O6 Ru1 W1 (P21) by ML-r2SCAN+rVV10 => intraband plasma frequency 1.62 eV
Mg4 Na1 Pd5 (P4/mmm) by ML-r2SCAN meta-GGA => intraband plasma frequency 5.91 eV
Au1 Y1 Zr2 (Cmcm) by ML-r2SCAN meta-GGA => intraband plasma frequency 2.65 eV
Fe1 Ni1 Pd4 (Cmmm) by ML-r2SCAN meta-GGA => intraband plasma frequency 5.86 eV
Fe1 Si3 Ta2 (P63/mmc) by ML-r2SCAN meta-GGA => intraband plasma frequency 2.57 eV
CaScAu4 (C2/m) by ML-r2SCAN meta-GGA => intraband plasma frequency 4.70 eV
B1 Hf1 Pt1 Ti1 (P-6m2) by ML-r2SCAN meta-GGA => intraband plasma frequency 3.51 eV
Ca8 Sr1 (I4/mmm) by ML-r2SCAN meta-GGA => intraband plasma frequency 3.68 eV
Al1 C1 Pa2 (P63/mmc) by ML-r2SCAN meta-GGA => intraband plasma frequency 3.45 eV
Y4Rh (I41/amd) by ML-r2SCAN meta-GGA => intraband plasma frequency 1.82 eV
Ca2 Ga5 Ge3 (P-4m2) by ML-r2SCAN meta-GGA => intraband plasma frequency 5.58 eV
F9 Mg3 Y8 Zr8 (P3m1) by ML-r2SCAN meta-GGA => intraband plasma frequency 1.83 eV